Surrogate-model predictions

surrogate r2SCAN+rVV10 run on Fd-3m NdMg2(111) on Pmn21 WTe2(001) finished: W_sep = 1.34 J m⁻²
surrogate r2SCAN+rVV10 run on aluminum fluoride (112̄0) on monoclinic hafnium oxide (101̄) finished: W_sep = 1.78 J m⁻²
surrogate r2SCAN+rVV10 run on silver(001) on a palladium monosilicide (011) substrate (remark: this method has passed no lab check, and failed one on pairs that react) finished: W_sep = 2.19 J m⁻²
surrogate r2SCAN+rVV10 run on Cmcm ZrSi(001) on P-3m1 MgCl2(0001) (remark: this method failed a lab check: work of separation) finished: W_sep = 0.3 J m⁻²
surrogate r2SCAN+rVV10 run on Fm-3m SrO(100) on P4/mbm RbAlF4(111) finished: W_sep = 0.63 J m⁻²
surrogate r2SCAN+rVV10 run on Ti₄O₅(100) on KSnAs(101̄0) (remark: this method failed a lab check: work of separation) finished: W_sep = 0.98 J m⁻²
surrogate r2SCAN+rVV10 run on copper diselenide (010) on zinc diphosphide (001) (remark: this method failed a lab check: work of separation) finished: W_sep = 0.76 J m⁻²
surrogate r2SCAN+rVV10 run on trititanium aluminide (101̄0) on La₁₀Si₈O₃(101̄0) finished: W_sep = 2.82 J m⁻²
surrogate r2SCAN+rVV10 run on LiC(101) on Sm₂O₂Se(011̄1) finished: W_sep = 0.81 J m⁻²
surrogate r2SCAN+rVV10 run on Ni₃Sn₄(201̄) on ditungsten carbide (101) finished: W_sep = 3.28 J m⁻²
surrogate r2SCAN+rVV10 run on NdZn(110) on zirconium monotelluride (101̄1) finished: W_sep = 2.15 J m⁻²
surrogate r2SCAN+rVV10 run on YZn(100) on hexagonal cadmium sulfide (101̄0) (remark: this method failed a lab check: work of separation) finished: W_sep = 2.04 J m⁻²
surrogate r2SCAN+rVV10 run on bcc tungsten(111) on copper(I) chloride (110) (remark: this method failed a lab check: work of separation) finished: W_sep = 2.62 J m⁻²
surrogate r2SCAN+rVV10 run on Y₄C₅(100) on LaCuO₂(011̄2) (remark: this method failed a lab check: work of separation) finished: W_sep = 1.32 J m⁻²
surrogate r2SCAN+rVV10 run on TiRe(111) on Hf₂Te(001) finished: W_sep = 2.6 J m⁻²
surrogate r2SCAN+rVV10 run on LaCuO₃(011̄2) on zirconium triselenide (001) (remark: this method failed a lab check: work of separation) finished: W_sep = 0.63 J m⁻²
surrogate r2SCAN+rVV10 run on V₃S(101) on niobium pentoxide (001) (remark: this method failed a lab check: work of separation) finished: W_sep = 2.21 J m⁻²
surrogate r2SCAN+rVV10 run on lithium chloride (100) on neodymium disulfide (100) finished: W_sep = 0.42 J m⁻²
surrogate r2SCAN+rVV10 run on antimony(0001) on indium(101) finished: W_sep = 0.52 J m⁻²
surrogate r2SCAN+rVV10 run on Ba₂ZnAs₂(010) on Sr₄As₂O(001) finished: W_sep = 1.08 J m⁻²
surrogate r2SCAN+rVV10 run on Pnma NiSi(111) on Fm-3m HfB12(110) finished: W_sep = 4.02 J m⁻²
surrogate r2SCAN+rVV10 run on gallium phosphide (110) on indium monosulfide (010) finished: W_sep = 1.28 J m⁻²
surrogate r2SCAN+rVV10 run on Fm-3m HoTe(100) on P6/mmm ScB2(11-20) finished: W_sep = 1.74 J m⁻²
surrogate r2SCAN+rVV10 run on PdGa(111) on Co₂MnSi(111) finished: W_sep = 4.2 J m⁻²